Rough figures, taken from calculations and perturbed at random.

With exchange and correlation described by approximate r²SCAN+rVV10 with HSE06 band edges, the valence band step from YOI to MoSe₂ for YOI/MoSe₂ bilayer (remark: this method failed a lab check: barrier for holes) is about 1.06 eV.
We report the approximate r²SCAN+rVV10 with HSE06 band edges valence band step from Cu₂WS₄ to MoTe₂ for Cu₂WS₄/MoTe₂ bilayer (remark: this method failed a lab check: barrier for holes) as about 1.27 eV.
The approximate r²SCAN+rVV10 with HSE06 band edges result for the valence band step from Mo₀.₇₅W₀.₂₅S₂ to WSSe of W₀.₂₅Mo₀.₇₅S₂/WSSe bilayer (remark: this method failed a lab check: barrier for holes) is about 1.2 eV.
Approximate r²SCAN+rVV10 with HSE06 band edges puts the valence band step from Mo₀.₇₅W₀.₂₅Te₂ to InSe for W₀.₂₅Mo₀.₇₅Te₂/InSe bilayer (remark: this method failed a lab check: barrier for holes) at -1.48 eV.
This section concerns W₀.₅Mo₀.₅S₂/ZrSeS bilayer (remark: this method failed a lab check: barrier for holes), whose valence band step from Mo₀.₅W₀.₅S₂ to ZrSeS in approximate r²SCAN+rVV10 with HSE06 band edges is about -0.10 eV.
Applied to HfS₃/WSSe bilayer (remark: this method failed a lab check: barrier for holes), approximate r²SCAN+rVV10 with HSE06 band edges gives the valence band step from HfS₃ to WSSe as about 0.6 eV.
For PtSeS/ZrNI bilayer (remark: this method failed a lab check: barrier for holes), approximate r²SCAN+rVV10 with HSE06 band edges gives the valence band step from PtSeS to ZrNI as about 1.56 eV.
If approximate r²SCAN+rVV10 with HSE06 band edges is used for MgBr₂/MoSTe bilayer (remark: this method failed a lab check: barrier for holes), the resulting valence band step from MgBr₂ to MoSTe is 3.52 eV.
The predicted valence band step from HfS₃ to InSe for HfS₃/InSe bilayer (remark: this method failed a lab check: barrier for holes), using approximate r²SCAN+rVV10 with HSE06 band edges, is -0.43 eV.
Estimated valence band step from BN to CaI₂ for BN/CaI₂ bilayer (remark: this method failed a lab check: barrier for holes) (approximate r²SCAN+rVV10 with HSE06 band edges): -0.19 eV.
Approximate r²SCAN+rVV10 with HSE06 band edges valence band step from ZrSeS to MoS₂ for ZrSeS on MoS2 (remark: this method failed a lab check: barrier for holes): -0.04 eV.
For InOCl/LaOCl bilayer (remark: this method failed a lab check: barrier for holes), the approximate r²SCAN+rVV10 with HSE06 band edges valence band step from InOCl to LaOCl is 1.30 eV.
The approximate r²SCAN+rVV10 with HSE06 band edges number for the valence band step from MoSTe to WSe₂ of MoSTe/WSe₂ bilayer (remark: this method failed a lab check: barrier for holes) is 0.0 eV.
This section concerns BiBrTe/MoTeSe bilayer (remark: this method failed a lab check: barrier for holes), whose valence band step from BiBrTe to MoTeSe in approximate r²SCAN+rVV10 with HSE06 band edges is about 0.5 eV.
For CF/SnS bilayer (remark: this method failed a lab check: barrier for holes), approximate r²SCAN+rVV10 with HSE06 band edges gives the valence band step from CF to SnS as about 3.77 eV.
